Estimates, from a fitted model

# ML-estimated bulk modulus [GPa]; ML-estimated modulus of rigidity [GPa]; ML-estimated Debye temperature [K]
Nd2Nb0.2Mo0.8 is 54 19.7 170
PH4As4O6Br is 20.4 10.7 230
Au2Se is 51 5.6 84
NaAs3 is 18.7 10.2 190
Ti2.86Rb3.85O0.15 is 8.9 3.43 110
NaTiAlCoF10 is 55 31.6 430
LiAlC2N4 is 70 32.1 530
AlI is 17.5 10.7 170